glassy Te-Sb-Si-Ge-Se (32 at.% Sb, 14 at.% Si, 11 at.% Ge and 4 at.% Se, balance Te) was studied in ML-r2SCAN+D3 (remark: a learned potential made the glass), where its formation energy per atom (ΔEf) equals 0.04 eV/atom.
Within ML-r2SCAN+D3, glassy Se-As-Ge-Si (21 at.% As, 8 at.% Ge and 5 at.% Si, balance Se) (remark: a learned potential made the glass) is found to have a formation energy per atom (ΔEf) of -0.11 eV/atom.
amorphous Y41Al37Si18Ti4 oxide was studied in ML-DFT (r2SCAN) (remark: a learned potential made the glass), where its formation energy per atom (ΔEf) equals -3.39 eV/atom.
Within ML-DFT (r2SCAN), amorphous Si85Mg15 oxynitride with 9% N (remark: a learned potential made the glass) is found to have a formation energy per atom (ΔEf) of -2.71 eV/atom.